Approximate values from a learned model for known or invented materials

Al7Ga2Cu7As7O38 (I-42d) was studied in ML-r2SCANh (remark: without LO-TO splitting), where its highest phonon wavenumber at q = 0 (without LO–TO splitting) equals 913 cm⁻¹.
Na3Er3Se2S4 (Pc) was studied in ML-DFT-r2SCAN (remark: without LO-TO splitting), where its highest phonon wavenumber at q = 0 (without LO–TO splitting) equals 289 cm⁻¹.
Within ML-HSEsol, Ti2As3O10 (P42/m) (remark: without LO-TO splitting) is found to have a highest phonon wavenumber at q = 0 (without LO–TO splitting) of 975 cm⁻¹.
Ac6O8Se (R-3) was studied in ML-DFT-r2SCAN (remark: without LO-TO splitting), where its highest phonon wavenumber at q = 0 (without LO–TO splitting) equals 475 cm⁻¹.
Within ML-DFT-r2SCAN, Y3ZrTe2O9F3 (Pc) (remark: without LO-TO splitting) is found to have a highest phonon wavenumber at q = 0 (without LO–TO splitting) of 787 cm⁻¹.
Within ML-HSEsol, LiGaPb2Se6 (Cc) (remark: without LO-TO splitting) is found to have a highest phonon wavenumber at q = 0 (without LO–TO splitting) of 330 cm⁻¹.
Ba2Zr7O16 (R-3) was studied in ML-DFT-HSE06 (remark: without LO-TO splitting), where its highest phonon wavenumber at q = 0 (without LO–TO splitting) equals 773 cm⁻¹.
LiGaSn2Se6 (Cc) was studied in ML-HSEsol (remark: without LO-TO splitting), where its highest phonon wavenumber at q = 0 (without LO–TO splitting) equals 328 cm⁻¹.
Within ML-DFT-r2SCAN, LuCoSc5 (P4/mmm) (remark: without LO-TO splitting) is found to have a highest phonon wavenumber at q = 0 (without LO–TO splitting) of 231 cm⁻¹.
Sr6HoY(BO3)6 (R-3) was studied in ML-DFT-r2SCAN (remark: without LO-TO splitting), where its highest phonon wavenumber at q = 0 (without LO–TO splitting) equals 1336 cm⁻¹.
Sn2Te6Ru3Au9 (P4) was studied in ML-DFT-r2SCAN (remark: without LO-TO splitting), where its highest phonon wavenumber at q = 0 (without LO–TO splitting) equals 217 cm⁻¹.
Within ML-DFT-r2SCAN, calcium diboride (C222_1) (remark: without LO-TO splitting) is found to have a highest phonon wavenumber at q = 0 (without LO–TO splitting) of 973 cm⁻¹.
LiMgScTe3 (P-1) was studied in ML-r2SCAN+rVV10 (remark: without LO-TO splitting), where its highest phonon wavenumber at q = 0 (without LO–TO splitting) equals 308 cm⁻¹.
InCuHfSe3 (Cmcm) was studied in ML-DFT-r2SCAN (remark: without LO-TO splitting), where its highest phonon wavenumber at q = 0 (without LO–TO splitting) equals 215 cm⁻¹.
Ta4C2SbP (P-6m2) was studied in ML-DFT-r2SCAN (remark: without LO-TO splitting), where its highest phonon wavenumber at q = 0 (without LO–TO splitting) equals 612 cm⁻¹.
Within ML-DFT-r2SCAN, MgCdHg3O5 (P-31m) (remark: without LO-TO splitting) is found to have a highest phonon wavenumber at q = 0 (without LO–TO splitting) of 667 cm⁻¹.
Nd6TcO12 (R-3) was studied in ML-DFT-r2SCAN (remark: without LO-TO splitting), where its highest phonon wavenumber at q = 0 (without LO–TO splitting) equals 700 cm⁻¹.
CuSbGeTe4 (I-4) was studied in ML-r2SCAN+rVV10 (remark: without LO-TO splitting), where its highest phonon wavenumber at q = 0 (without LO–TO splitting) equals 207 cm⁻¹.
Rb5SiBi3F18 (Fm-3m) was studied in ML-DFT-r2SCAN (remark: without LO-TO splitting), where its highest phonon wavenumber at q = 0 (without LO–TO splitting) equals 671 cm⁻¹.
CaTeO3 (Pnma) was studied in ML-DFT-r2SCAN (remark: without LO-TO splitting), where its highest phonon wavenumber at q = 0 (without LO–TO splitting) equals 747 cm⁻¹.
RbMn2AlTe2Se2 (Pc) was studied in ML-r2SCAN+rVV10 (remark: without LO-TO splitting), where its highest phonon wavenumber at q = 0 (without LO–TO splitting) equals 347 cm⁻¹.
Within ML-r2SCAN+U, InWO4 (Cmmm) (remark: without LO-TO splitting) is found to have a highest phonon wavenumber at q = 0 (without LO–TO splitting) of 821 cm⁻¹.
W4PCl11 (P1) was studied in ML-r2SCAN+U+rVV10 (remark: without LO-TO splitting), where its highest phonon wavenumber at q = 0 (without LO–TO splitting) equals 428 cm⁻¹.
Within ML-r2SCAN+rVV10, TbInZrS5 (P4/nmm) (remark: without LO-TO splitting) is found to have a highest phonon wavenumber at q = 0 (without LO–TO splitting) of 394 cm⁻¹.